Estimated by a model fitted to DFT

α-Al2O3, complex of a vacancy on the Al site and a C_i interstitial by ML-HSE06 (remark: shallow levels aren't counted) → transition level above valence band (-3/-5) 6.6 eV